Neural-network predictions for real and hypothetical materials:

Within ML-r2SCAN+rVV10, Ho2O2Se(0001) on top of SiC2N4(111) (remark: this method failed a lab check) is found to have a work of separation (WoS) of 1.16 J m⁻². Within ML-r2SCAN+rVV10, Ia-3 Mg3P2(110) on Pn-3m Cu2O(110) (remark: this method failed a lab check) is found to have a work of separation (WoS) of 1.97 J m⁻². Within ML-r2SCAN+rVV10, KZnF3(110) on top of BaSnO3(100), lattice match 4 (remark: this method failed a lab check) is found to have a work of separation (WoS) of 1.07 J m⁻². Within ML-r2SCAN+rVV10, TaN(10-11) [P-6m2] on top of TiSi2(111) [Fddd] (remark: this method failed a lab check) is found to have a work of separation (WoS) of 3.62 J m⁻².